- BaMg2GeSe3O in P1: ML-r2SCAN+rVV10 predicted volumetric deformation potential of the energy gap 1.66 eV
- CaY2O4 in Cmcm: ML-r2SCAN meta-GGA predicted volumetric deformation potential of the energy gap 2.26 eV
- Cr8Co7NiO16F16 in Pmm2: ML-r2SCAN+U+rVV10 predicted volumetric deformation potential of the energy gap 0.49 eV
- C10H11AlS3 in P21/m: ML-r2SCAN+rVV10 predicted volumetric deformation potential of the energy gap 1.03 eV
- CaAgInS3 in P21/m: ML-r2SCAN+rVV10 predicted volumetric deformation potential of the energy gap -2.93 eV
- GdFeO2 in P63/mmc: ML-r2SCAN meta-GGA predicted volumetric deformation potential of the energy gap 0.33 eV
- Cu2ScAlSeS3 in P4122: ML-r2SCAN meta-GGA predicted volumetric deformation potential of the energy gap 0.02 eV
- TiTa3(PO4)6 in R3: ML-r2SCAN meta-GGA predicted volumetric deformation potential of the energy gap -0.53 eV
- Sr4CoAgPd2F16 in C2: ML-r2SCAN+U predicted volumetric deformation potential of the energy gap 0.68 eV
- B5H6BiCl4N in Cc: ML-r2SCAN+rVV10 predicted volumetric deformation potential of the energy gap 1.18 eV
- C4H4BrCuO4PS in P21/c: ML-r2SCAN+rVV10 predicted volumetric deformation potential of the energy gap 0.14 eV
- ZnSiP2 (zinc silicon phosphide) in P-4m2: ML-r2SCAN meta-GGA predicted volumetric deformation potential of the energy gap 1.57 eV
- ordered GeTe0.5Se0.5 in Pmc21: ML-r2SCAN+rVV10 predicted volumetric deformation potential of the energy gap 2.46 eV
- Ca3Sn4TeSe5S in P21/m: ML-r2SCAN+rVV10 predicted volumetric deformation potential of the energy gap 2.75 eV
- MnSb2Se4 in C2/m: ML-r2SCAN+rVV10 predicted volumetric deformation potential of the energy gap 1.38 eV
- NaZr2(VO4)3 in R-3c: ML-r2SCAN meta-GGA predicted volumetric deformation potential of the energy gap -1.19 eV
- ordered MnTe0.5S0.5 in R3: ML-r2SCAN meta-GGA predicted volumetric deformation potential of the energy gap 2.22 eV
- Ca2CuF6 in Cmce: ML-r2SCAN meta-GGA predicted volumetric deformation potential of the energy gap 0.04 eV
- MgBiFeTiO6 in P21: ML-r2SCAN+U predicted volumetric deformation potential of the energy gap 0.14 eV
- Ca2FeO2(BO3) in Pbam: ML-r2SCAN+U predicted volumetric deformation potential of the energy gap 0.19 eV
- MgFe4O7 in C2/c: ML-r2SCAN meta-GGA predicted volumetric deformation potential of the energy gap 0.58 eV
- Ba2Lu2O5 in Pnma: ML-r2SCAN meta-GGA predicted volumetric deformation potential of the energy gap 0.06 eV
- LiEuZrO4 in Pbcm: ML-r2SCAN meta-GGA predicted volumetric deformation potential of the energy gap -1.24 eV